Task: estimate the ML-HSE06 with spin–orbit coupling result for In0.375Al0.625P0.9375Sb0.0625/Hg0.375Zn0.625S0.0625Se0.9375 on GaAs(110) (remark: this method failed a lab check).
Answer: valence band discontinuity ΔEv (positive if higher in In0.375Al0.625P0.9375Sb0.0625) -0.01 eV

Task: estimate the ML-DFT-HSE06 result for a (101) slab of Nb2S9 in P-1, no. 2 (from the bulk band edges).
Answer: E_vac − E_VBM 5.47 eV

Q: What does ML-DFT-r2SCAN give for amorphous Ta47As37La16 oxynitride with 40% N (remark: a learned potential made the glass)?
A: The energy of formation (E_form) is -1.99 eV per atom.

Task: estimate the ML-r2SCAN+rVV10 with HSE06 band edges result for cubic trivanadium silicide (110) on top of orthorhombic antimony trisulfide (100) (remark: this method failed a lab check).
Answer: barrier height ΦBn 0.74 eV

Q: What does ML-DFT-r2SCAN give for Pd6BiSb in P4/mmm?
A: The formation energy from the elements is -0.28 eV per atom.

Q: What does ML-r2SCAN+U give for KSrCrF6 in P21/c, no. 14?
A: The hole mass is 45 m₀.

Task: estimate the ML model of a dielectric-dependent hybrid with spin–orbit coupling result for the NaxAg1−xNbO3 (x = 0.5)/KTaxNb1−xO3 (x = 0.25) heterojunction, strained to AgNbO3 (001) (remark: this method failed a lab check).
Answer: conduction band discontinuity ΔEc (positive if higher in KTa0.25Nb0.75O3) -0.16 eV

Task: estimate the ML model of a dielectric-dependent hybrid with spin–orbit coupling result for the β-AlInxGa1−xO3 (x = 0.5)/β-Al1.25In0.25Ga0.5O3 heterojunction, strained to β-Ga2O3 (−201) (remark: this method failed a lab check).
Answer: conduction band discontinuity ΔEc (positive if higher in β-Al1.25In0.25Ga0.5O3) 0.47 eV

Task: estimate the ML-DFT-r2SCAN result for a film of Y2In on indium phosphide (001).
Answer: specific interface energy γi -1.76 J/m^2

Task: estimate the ML-r2SCAN on a learned potential's paths result for S migration by the vacancy mechanism in Ho6SbS4 in I41/amd (path: the easiest).
Answer: migration barrier Em 2.50 eV

Task: estimate the ML-r2SCAN+rVV10, quasi-harmonic to first order result for Na4PbS4 in P-421c.
Answer: r2SCAN-calculated average linear thermal expansivity at room temperature 26.2 ppm/K

Q: What does ML-DFT-r2SCAN give for an isolated Nb impurity in body-centered cubic Ta?
A: The solution energy relative to the elemental solute is 0.06 eV.